{"compound": "NbVCr", "space_group": "Cmcm", "system": "Nb and V on each other's sites, charge: 0", "method": "ML-r2SCAN meta-GGA", "defect formation energy E_form of a closely spaced antisite pair [eV]": 0.40}
{"compound": "B-terminated CuAl2-type Ta2B(001)/Pb(001) interface", "method": "ML-r²SCAN+rVV10", "remark": "this method failed a lab check", "interface separation energy [J/m2]": 1.67}
{"compound": "WSi2 on Cd2SeTe(110)", "method": "ML-r2SCAN meta-GGA", "interfacial energy γ [J/m2]": 1.98}
{"compound": "a-Te0.32S0.26As0.25Se0.17", "method": "ML-r²SCAN+rVV10", "remark": "a learned potential made the glass", "formation energy E_f [eV per atom]": 0.03}
{"compound": "Li12Ho3Ga4", "space_group": "I-43d", "method": "ML-r²SCAN, from the Fermi surface", "direction-averaged plasma frequency [eV]": 2.08}
{"compound": "BiOF(001) deposited on YCuO2(10-10)", "method": "ML-r²SCAN+rVV10 with HSE06 band edges", "valence band offset ΔEv (positive if lower in YCuO2) [eV]": -2.28}
{"compound": "rock salt-type LiCl(110)/Ni(111) interface", "method": "ML-r²SCAN+rVV10", "remark": "this method failed a lab check", "interface separation energy [J/m2]": 0.68}
{"compound": "AlCa3As3", "space_group": "#62", "system": "arsenic vacancy", "method": "ML-HSE06 hybrid DFT", "remark": "further charges may be stable", "(0/+) level relative to the valence band maximum [eV]": 1.33}